For comparison, Pr26In9Os8 has an ML-estimated temperature of fusion of 1255 K.
For comparison, bismuth nitride (Bi2N) has an ML-estimated formation enthalpy of 0.44 eV/atom.
For comparison, Ir4Ge5 has an ML-estimated bulk modulus B of 140 gigapascals.
For comparison, SrCa2Ge4SO14 has an ML-estimated Poisson's ratio ν of 0.33.
For comparison, Sr3Cu6BAs7 has an ML-estimated Debye θ of 300 kelvins.
For comparison, CrGe2 has an ML-estimated coefficient of thermal conductivity of 3.5 W/(m K).
For comparison, Y5FeBGe3 has an ML-estimated formation enthalpy of -0.71 eV/atom.
For comparison, AlV3Cu3H9O3 has an ML-estimated volume per atom of 8.1 Å³.
For comparison, HgW0.7Te0.3O4 has an ML-estimated band-gap energy of 3.20 electron volts.
For comparison, the Sn-Pt compound Sn1.1Pt0.9 has an ML-estimated bulk modulus B of 140 gigapascals.
For comparison, SiH9C3NbO has an ML-estimated volume per atom of 10.3 Å³.
For comparison, manganese germanide (Mn4Ge) has an ML-estimated formation enthalpy of -0.13 eV/atom.